{"formula": "interface of In0.4375Al0.4375Ga0.125P with Al0.4375In0.5625P, coherently strained to (001)-oriented In0.25Ga0.75P", "xc": "ML-HSE06+SOC", "remark": "this method failed a lab check", "valence-band offset (In0.4375Al0.4375Ga0.125P minus In0.5625Al0.4375P) [eV]": -0.1}
{"formula": "Ge0.96875Sn0.03125/Zn0.9375Cd0.0625Te on GaAs(110)", "xc": "ML-HSE06+SOC", "remark": "this method failed a lab check", "valence-band offset (Ge0.96875Sn0.03125 minus Zn0.9375Cd0.0625Te) [eV]": 0.3}
{"formula": "interface of In0.3125Ga0.6875As0.75Sb0.25 with Hg0.625Cd0.375S0.875Te0.125, coherently strained to (001)-oriented InP", "xc": "ML-HSE06+SOC", "remark": "this method failed a lab check", "valence-band offset (In0.3125Ga0.6875As0.75Sb0.25 minus Hg0.625Cd0.375S0.875Te0.125) [eV]": 0.7}
{"formula": "Hg0.0625Zn0.9375Se/GaAs0.1875P0.8125 on GaAs(110)", "xc": "ML-HSE06+SOC", "remark": "this method failed a lab check", "valence-band offset (Hg0.0625Zn0.9375Se minus GaAs0.1875P0.8125) [eV]": -0.5}
{"formula": "GaSb/Zn0.6875Mg0.3125S0.5Te0.5 on InP(001)", "xc": "ML-HSE06+SOC", "remark": "this method failed a lab check", "valence-band offset (GaSb minus Zn0.6875Mg0.3125S0.5Te0.5) [eV]": 1.5}
{"formula": "interface of Al0.6875In0.3125P with In0.5Al0.25Ga0.25As, coherently strained to (001)-oriented GaAs0.1875P0.8125", "xc": "ML-HSE06+SOC", "remark": "this method failed a lab check", "valence-band offset (In0.3125Al0.6875P minus In0.5Al0.25Ga0.25As) [eV]": -1.0}
{"formula": "interface of Ga0.4375In0.5625As with In0.6875Ga0.3125As0.4375P0.5625, coherently strained to (001)-oriented In0.375Al0.625As", "xc": "ML-HSE06+SOC", "remark": "this method failed a lab check", "valence-band offset (In0.5625Ga0.4375As minus In0.6875Ga0.3125As0.4375P0.5625) [eV]": 0.3}
{"formula": "interface of GaSb0.625As0.375 with Al0.9375In0.0625Sb, coherently strained to (001)-oriented GaSb", "xc": "ML-HSE06+SOC", "remark": "this method failed a lab check", "valence-band offset (GaAs0.375Sb0.625 minus In0.0625Al0.9375Sb) [eV]": 0.3}
{"formula": "interface of Ga0.5Al0.5Sb with In0.5625Ga0.4375As0.5625Sb0.4375, coherently strained to (001)-oriented GaSb", "xc": "ML-HSE06+SOC", "remark": "this method failed a lab check", "valence-band offset (Al0.5Ga0.5Sb minus In0.5625Ga0.4375As0.5625Sb0.4375) [eV]": 0.0}
{"formula": "Al0.375Ga0.625As/In0.0625Ga0.9375As0.0625P0.9375 on AlP(001)", "xc": "ML-HSE06+SOC", "remark": "this method failed a lab check", "valence-band offset (Al0.375Ga0.625As minus In0.0625Ga0.9375As0.0625P0.9375) [eV]": 0.4}
{"formula": "interface of In0.4375Al0.5625As0.4375P0.5625 with Al0.875Ga0.125As0.25Sb0.75, coherently strained to (001)-oriented AlAs0.25Sb0.75", "xc": "ML-HSE06+SOC", "remark": "this method failed a lab check", "valence-band offset (In0.4375Al0.5625As0.4375P0.5625 minus Al0.875Ga0.125As0.25Sb0.75) [eV]": -0.4}
{"formula": "interface of Hg0.3125Zn0.4375Cd0.25S with Ga0.625Al0.375As, coherently strained to (001)-oriented GaAs", "xc": "ML-HSE06+SOC", "remark": "this method failed a lab check", "valence-band offset (Hg0.3125Zn0.4375Cd0.25S minus Al0.375Ga0.625As) [eV]": -1.0}